Machine-learning estimates, not calculations

baddeleyite-type HfO2, extra K atom between lattice sites as a nearest neighbour of the Ta_Hf substitutional defect by estimated HSE06 -> binding energy (positive if they attract) (Ta_Hf(-1) + K_i(+1) → Ta_Hf–K_i(0)) 0.56 eV
4H-SiC in P63mc, Au at a site normally held by C adjacent to a single F interstitial by ML-predicted HSE06 -> energy lowering upon pairing, Au_C(+1) + F_i(-1) → Au_C–F_i(0) 1.62 eV
wurtzite GaN, K on Ga's site next to Li on Ga's site by ML-HSE06 -> stabilization energy of the pair in K_Ga(-2) + Li_Ga(-2) → K_Ga–Li_Ga(-4) -1.49 eV
wurtzite AlN, H interstitial next to a Na interstitial by ML-HSE06 -> binding energy (positive if they attract) (between neutral defects) 4.13 eV
InGaZnO4 in P2/m, Ag-on-In substitution directly beside Ti at a site normally held by Ga, an ordered alloy by surrogate HSE06 -> binding energy associated with Ag_In(-2) + Ti_Ga(+1) → Ag_In–Ti_Ga(-1) 0.76 eV
wurtzite ZnO in P63mc, one Co atom in an interstitial position directly beside Sn at a site normally held by Zn by ML-predicted HSE06 -> binding energy for Sn_Zn(+2) + Co_i(+1) → Sn_Zn–Co_i(+3) -1.12 eV
m-ZrO2, Lu_Zr-V_O pair by ML-predicted HSE06 -> binding energy of the 0 complex 0.4 eV
HfZrO4 in Pc, Li on Zr's site next to Ti on Hf's site, an ordered alloy by ML-predicted HSE06 -> binding energy of the neutral pair 0.35 eV
bixbyite In2O3 in Ia-3, Sr on In's site next to Zr on In's site by surrogate HSE06 -> complex binding energy for total charge 0 0.54 eV
sapphire (Al2O3), nearest-neighbour pair of As at a site normally held by Al and Ga on the Al sublattice by estimated HSE06 -> energy lowering upon pairing, As_Al(+2) + Ga_Al(0) → As_Al–Ga_Al(+2) 0.01 eV
beta-Ga2O3 in C2/m, Re_Ga-Zn_Ga complex by ML-HSE06 -> Fermi-level-dependent binding energy at the host's own trapped hole's level 0.38 eV
diamond cubic Si in Fd-3m, nearest-neighbor pair of interstitial manganese and nitrogen in place of one silicon atom by surrogate HSE06 -> neutral complex dissociation energy 2.29 eV